Rough figures, taken from calculations and perturbed at random.

For reference, the approximate r²SCAN energy change on moving the impurity from bulk silicon to the interface for the Si/Si0.75Ge0.25(001) heterostructure with Tl replacing an interfacial Ge or Si atom (areal density 1.66 × 10¹⁴ cm⁻²) (remark: the alloy is an ordered stand-in) is -0.08 eV.
If approximate HSE is used for interstitial Si diffusion in GaSb (neutral), the resulting migration barrier for 3D diffusion is about 0.93 eV.
Estimated energy difference ΔE (Ge site in the 2nd Si0.5Ge0.5 atomic plane minus main interfacial site) for Be incorporated on Ge or Si sites at the boundary between the Si0.5Ge0.5 layer and the underlying Si(110) (areal density 1.19 × 10¹⁴ cm⁻²) (remark: the alloy is an ordered stand-in) (approximate HSE): about 0.07 eV.
For a Mg dopant on an Al site in rhombohedral perovskite AlLaO3, the double donor level (+2/+1) above Ev expected from approximate HSE is about -0.09 eV.
In the approximate HSE description of interstitial H in zinc-blende GaP (F-43m), the metastable acceptor level (0/-1) below Ec is 1.1 eV.
The value we adopt for the approximate HSE E_bind (energy released on pairing) for EF at midgap of a defect pair of a substitutional Pt dopant and interstitial F in Si is 1.0 eV.
Within approximate r²SCAN, the upper bound on the 3D migration barrier for interstitial P diffusion in GaN (-1 charge state) (remark: In r2SCAN a form with the displaced host atom further from the guest, or the host further rearranged, lies up to 0.5 eV below the lowest compact form) comes to about 1.35 eV.
The approximate r2SCAN (VASP, relaxed, force limit: 0.01) prediction for the dopant segregation energy referenced to the bulk of the selenium atom replacing silicon at film site 5, with 6 titanium and 2 silicon neighbours, in wide sample 4 of an amorphous Ti0.50Si0.50 contact to silicon is -2.1 eV.
We report the approximate HSE E_bind (energy released on pairing) for EF at midgap for Be on Al's site next to Si on Al's site in wurtzite AlN (P63mc) as about 0.85 eV.
Evaluating the migration barrier for 3D diffusion for Si migration by the vacancy mechanism in Mo (Im-3m, bcc, on Mo's site, paired with a vacancy of Mo) with approximate r²SCAN gives about 1.5 eV.
Entry for interstitial N diffusion in ZrO2 (P21/c, monoclinic, -3 charge state) (remark: The r2SCAN search in 96 sites also met a path whose top is at only about 1.2 eV): approximate HSE barrier to migration along the (1 0 0) plane = 2.33 eV.
With exchange and correlation described by approximate r2SCAN with HSE06 band edges, the p-type barrier height for the NbPtSi/6H-SiC(0001) contact (remark: this method failed its lab check) is 1.3 eV.
The E_bind (energy released on pairing) for neutral pair from neutral constituents that approximate HSE assigns to Si on Ga's site next to Si on Ga's site in zinc-blende GaAs (F-43m) is about -0.1 eV.
Modelling a defect pair of an Al dopant on a Zn site and interstitial H in zinc-blende ZnS (F-43m) with approximate HSE, one finds that the E_bind (energy released on pairing) for neutral pair from neutral constituents is 3.3 eV.
The metastable double acceptor level (-1/-2) below Ec for a defect pair of a F dopant on an O site and a N dopant on an O site in alpha-Al2O3 (R-3c), according to approximate HSE, is 0.43 eV.
System: a defect pair of a C dopant on a Si site and interstitial O in zinc-blende SiGe (F-43m, modeled as an ordered alloy) (remark: C_Si–O_i(0) can rearrange into a lower defect; C_Si(0) can rearrange into a lower defect); functional: approximate HSE; E_bind (energy released on pairing) for neutral pair from neutral constituents: 0.3 eV.
